Estimated by a model fitted to DFT

Pm-3m Pd3Sn(111) on Cmcm CrB(010) | surrogate r2SCAN+rVV10 | work of separation 3.48 J/m^2
platinum silicide (101)/strontium fluoride (111) stack | surrogate r2SCAN+rVV10 (remark: this method failed a lab check: work of separation) | work of separation 0.56 J/m^2
niobium monoxide (100)/LaPt₂(100) stack | surrogate r2SCAN+rVV10 | work of separation 3.03 J/m^2
tetragonal molybdenum dioxide (101)/Ta₆S(001) stack | surrogate r2SCAN+rVV10 | work of separation 3.86 J/m^2
Sr(111) on Pd2Si(0001) (Fe2P structure) | surrogate r2SCAN+rVV10 (remark: this method has passed no lab check, and failed one on pairs that react) | work of separation 2.06 J/m^2
P21/c As2Se3(010) on I4/mmm Ba2SnO4(001) | surrogate r2SCAN+rVV10 | work of separation 0.42 J/m^2
hafnium monosilicide (210)/bismuth iridate (100) stack | surrogate r2SCAN+rVV10 | work of separation 2.98 J/m^2
Cu(001) on LiYF4(112) (scheelite structure) | surrogate r2SCAN+rVV10 (remark: this method failed a lab check: a work of adhesion's change between two substrates) | work of separation 0.47 J/m^2
YbIn(100)/ditantalum boride (101) stack | surrogate r2SCAN+rVV10 | work of separation 3.28 J/m^2
tantalum hemicarbide (011̄1)/NbAu₂(112̄0) stack | surrogate r2SCAN+rVV10 | work of separation 3.77 J/m^2
niobium phosphide (001)/tungsten mononitride (101̄0) stack | surrogate r2SCAN+rVV10 | work of separation 3.97 J/m^2
ruthenium(0001)/Pd₃Te₂(010) stack | surrogate r2SCAN+rVV10 | work of separation 2.77 J/m^2
P21/m TaSe3(10-1) on Immm Rb2PtS2(011) | surrogate r2SCAN+rVV10 (remark: this method failed a lab check: work of separation) | work of separation 0.4 J/m^2
CaNb₂O₄(100)/cobalt aluminate (100) stack | surrogate r2SCAN+rVV10 | work of separation 1.8 J/m^2
Fm-3m TiN(100) on Fm-3m HoN(100) | surrogate r2SCAN+rVV10 (remark: this method failed a lab check: work of separation) | work of separation 1.24 J/m^2
aluminum(001) on a TiO2-terminated barium titanate (001) substrate | surrogate r2SCAN+rVV10 (remark: this method failed a lab check: a work of adhesion's change between two substrates) | work of separation 1.43 J/m^2
cobalt chromite (100)/gallium antimonide (100) stack | surrogate r2SCAN+rVV10 | work of separation 1.67 J/m^2
I4/mmm Y2BiO2(001) on C2/c Cu6Sn5(001) | surrogate r2SCAN+rVV10 | work of separation 2.19 J/m^2
LaPd₃(100)/cesium lead chloride (100) stack | surrogate r2SCAN+rVV10 (remark: this method failed a lab check: work of separation) | work of separation 1.26 J/m^2
zirconium nitride (100)/TaNi₂(110) stack | surrogate r2SCAN+rVV10 | work of separation 2.98 J/m^2
tantalum nitride (101̄1) (P6̄2m)/molybdenum monocarbide (101̄0) stack | surrogate r2SCAN+rVV10 | work of separation 3.88 J/m^2
thallium(101̄0)/Ba₃SnO(100) stack | surrogate r2SCAN+rVV10 | work of separation 1.12 J/m^2
Sc(0001) on ZrO2(210) (polar orthorhombic hafnia structure) | surrogate r2SCAN+rVV10 (remark: this method failed a lab check: a work of adhesion's change between two substrates) | work of separation 2.19 J/m^2
trititanium aluminide (202̄1)/vanadium diboride (101̄2) stack | surrogate r2SCAN+rVV10 | work of separation 4.84 J/m^2